Neural-network predictions for possibly hypothetical materials

With ML-DFT-r2SCAN, we obtain for monoclinic Y2OSe2 (10-2) (P2_1/c) an estimated forbidden gap width at the crystal surface of 2.42 eV. With ML-DFT-r2SCAN, we obtain for the (10-10) surface of Ba3Zn3(TeO6)(VO4)2 (P321) an estimated forbidden gap width at the crystal surface of 3.16 eV. With ML-r²SCAN+rVV10, we obtain for the (1-11) surface of C18H20CdN4O6 (P-1) an estimated forbidden gap width at the crystal surface of 3.32 eV. Calculations on the (001) surface of BiTeS (C2/m) with ML-r²SCAN+rVV10 yield an estimated forbidden gap width at the crystal surface of 0.39 eV. With ML-DFT-r2SCAN, we obtain for the (01-12) surface of SrHf4(SbO4)6 (R-3) an estimated forbidden gap width at the crystal surface of 2.26 eV. Calculations on the (100) surface of Ra2Ba2O(O2)3 (P4/nmm) with ML-DFT-r2SCAN yield an estimated forbidden gap width at the crystal surface of 2.18 eV. With ML-DFT-r2SCAN, we obtain for the (110) surface of Li2SbBS4 (Pmn21) an estimated forbidden gap width at the crystal surface of 2.09 eV. With ML-r²SCAN+rVV10, we obtain for tetragonal CaOS (103) (I4/mmm) an estimated forbidden gap width at the crystal surface of 1.92 eV. With ML-r²SCAN+U, we obtain for the (100) surface of AcCu3Fe4O12 (Im-3) an estimated forbidden gap width at the crystal surface of 0.44 eV. With ML-DFT-r2SCAN, we obtain for the (111) surface of Ca2TiO4 (Pnma) an estimated forbidden gap width at the crystal surface of 3.35 eV. With ML-r²SCAN+rVV10, we obtain for trigonal TeSe (01-11) (P3_221) an estimated forbidden gap width at the crystal surface of 0.59 eV. Calculations on tetragonal Tl14Ge4Te10Se (112) (I4mm) with ML-r²SCAN+rVV10 yield an estimated forbidden gap width at the crystal surface of 0.48 eV. With ML-DFT-r2SCAN, we obtain for orthorhombic ordered GaTe0.8S1.2W (110) (Pna2_1) an estimated forbidden gap width at the crystal surface of 0.34 eV. Calculations on orthorhombic CaFeOS (001) (Pnma) with ML-DFT-r2SCAN yield an estimated forbidden gap width at the crystal surface of 1.03 eV. With ML-DFT-r2SCAN, we obtain for orthorhombic SiO2 (110) (Pbcn) an estimated forbidden gap width at the crystal surface of 5.64 eV. Calculations on cubic Ag3VS4 (110) (P-43m) with ML-DFT-r2SCAN yield an estimated forbidden gap width at the crystal surface of 0.69 eV.